Machine-learning estimates for materials that may not exist (not calculations)

[ML-HSE] trigonal ThB₂O₅ (P-31m, trigonal): estimated energy band gap = 6.48 eV
[ML-HSE] cubic VCs₃S₄ (P-43m, cubic), vanadium-on-cesium antisite defect (remark: further charges may be stable): charge-state transition level (1−/0) referenced to the VBM = 2.65 eV
[ML-r²SCAN with HSE06 band edges] tetragonal CrMnO₂ (I-42d, tetragonal), hydrogen interstitial, in the growth limit that most favours this defect (remark: further charges may be stable): midgap formation energy = 1.52 eV
[ML-r²SCAN] amorphous SiO₂/HfO₂ stack with an oxide layer whose cations are 75% rubidium and 25% lutetium (remark: a learned potential made the glass; this method failed a lab check; the HfO2 is largely crystalline): gate threshold voltage shift = -1.687 V
[ML-r²SCAN] glassy Se₆₀Te₂₃Ge₁₇ (remark: a learned potential made the glass): low-frequency dielectric constant = 12.5
[ML-r²SCAN] Sr3Rh4Ge4 (I-43m), neutral Ge vacancy, Ge-rich: ΔE_f = 2.81 eV
[ML-r²SCAN with HSE06's shift] amorphous Zr56Y29Si15 oxide (remark: a learned potential made the glass; this method failed a lab check): estimated Tauc gap = 5.31 eV
[ML-r²SCAN] tetragonal RuV₂Mn₂ (I4/mmm, tetragonal): formation energy per atom = -0.25 eV per atom
[ML-r²SCAN] rhombohedral NaF₃ (R-3m, rhombohedral): high-frequency dielectric constant ε_∞ (r2SCAN) = 2.39
[ML-r²SCAN+rVV10] cubic Cr₄AlCoS₈ (F-43m, cubic): estimated energy band gap = 0.42 eV
[ML-r²SCAN] cubic Rh₅GaSe₈ (F-43m, cubic): modulus of elasticity in shear = 32.2 GPa
[ML-r²SCAN] CrW2N3 (Cmcm): bulk elastic modulus = 293 GPa
[ML-r²SCAN] triclinic Bi₆ZnTeO₁₃ (P-1, triclinic): CBM effective mass = 1.05 m0
[ML-r²SCAN+rVV10] Sr2ZnS3 (Cc), (33-1) surface: surface formation energy = 0.66 J/m^2
[ML-r²SCAN] tetragonal Sc₂Gd₂PbO₇ (P4₂/mnm, tetragonal) (remark: without LO-TO splitting): maximum zone-center phonon frequency (no LO-TO splitting) = 692 cm-1
[ML-r²SCAN] cubic SiBe₂ (Fd-3m, cubic), (110) surface: workfunction = 4.59 eV